A fitted model's guesses for possibly hypothetical materials:

## orthorhombic ErCoB$_{4}$ [Pbam]
ML-r2SCAN results
plasma frequency: 2.52 eV

## rhombohedral SrCa$_{2}$Cu$_{6}$Pd$_{3}$ [R3m]
ML-r2SCAN results
shear modulus: 35.9 GPa

## MgNb/HfO$_{2}$ interface
ML-r2SCAN results
remark: a learned potential made the glass; this method failed a lab check
effective work function: 3.30 eV

## monoclinic Ca$_{8}$La$_{8}$ZnGaPt$_{7}$Au$_{7}$ [Pm]
ML-r2SCAN results
bulk modulus: 63 GPa

## cubic MgSe$_{2}$ [Pa-3], F substituting for Se
ML-HSE06 results
remark: further charges may be stable
transition level above valence band (+1/0): 0.27 eV

## (112)-oriented orthorhombic Y$_{3}$Ru surface [Pnma]
ML-r2SCAN results
surface energy: 1.13 J/m2

## TiW2Re [Immm]
ML-r2SCAN results
energy of formation: -0.25 eV/atom

## CoSn$_{2}$(110) [I4/mcm] contact to CaBr$_{2}$(100) [Pnnm]
ML-r2SCAN+rVV10 with HSE06 band edges results
remark: this method failed a lab check
electron barrier: 2.74 eV

## monoclinic Co$_{2}$VTe$_{3}$ [P2$_{1}$/m]
ML-HSE06 results
predicted band gap: 0.00 eV

## cubic NaSr$_{8}$Al$_{12}$SbO$_{24}$ [Pm-3m]
ML-r2SCAN results
bulk modulus: 113 GPa

## tetragonal ZnSiAs$_{2}$ [I-42d]
ML-r2SCAN results
hole mass: 0.35 m_e

## CaAg2S2 [P-3m1]
ML-r2SCAN results
remark: without LO-TO splitting
top optical phonon: 267 cm-1

## monoclinic Hf$_{2}$ZnWO$_{8}$ [P2$_{1}$/m]
ML-r2SCAN results
shear modulus: 65 GPa

## Ir3Ta on amorphous Al2O3
ML-r2SCAN results
remark: a learned potential made the glass
unrelaxed work of separation: 2.04 J/m²

## NbPd$_{3}$/AlGaSb$_{2}$(001) Schottky junction
ML-r2SCAN results
interface energy: 0.03 J/m²

## PbS(100) [Fm-3m] on top of Ba$_{2}$PCl(10-14) [R-3m]
ML-r2SCAN+rVV10 results
remark: this method failed a lab check
work of separation: 0.80 J/m²

## triclinic C$_{13}$H$_{22}$N$_{2}$O [P-1], O monovacancy
ML-DD-RSH-CAM results
remark: further charges may be stable
transition level above valence band (0/-1): 6.20 eV

## TiMoZr2 [Fm-3m], (110) surface
ML-RPBE results
adsorption energy of O by RPBE: -2.70 eV

## melt-quenched amorphous Te$_{0.4}$Sr$_{0.35}$Ag$_{0.25}$
ML-r2SCAN+rVV10 results
remark: a learned potential made the glass
formation energy: -0.95 eV/atom

## cubic Ru$_{3}$Ge [Pm-3m], paired Ge-on-Ru and Ru-on-Ge antisites, charge: 0
ML-r2SCAN results
energy to exchange two nearby atoms: 1.02 eV

## Cu2CdSnS4 [I-42m], Sc on Cd's site
ML-HSE06 results
remark: further charges may be stable
transition level above valence band (+1/0): 1.06 eV

## tetragonal Cu$_{2}$BeO$_{4}$ [I4$_{1}$/amd]
ML-r2SCAN+U results
remark: without LO-TO splitting
top optical phonon: 828 cm-1

## TiC(100) [Fm-3m] on top of NaInSe$_{2}$(01-12) [R-3m]
ML-r2SCAN+rVV10 results
remark: this method failed a lab check
work of separation: 0.42 J/m²

## (310)-oriented tetragonal Rh$_{2}$Ge surface [I4/mcm]
ML-r2SCAN results
work function: 4.75 eV